Machine-learning estimates, not calculations

Compound & Case & Method & Remark & Ε(+1/0) above the valence band maximum [eV] \\
\hline
cubic Y2O3 & Zr at a site normally held by Y in the first coordination shell of the Ag-on-Y substitution & ML-predicted HSE06 & shallow levels aren't counted & 1.01 \\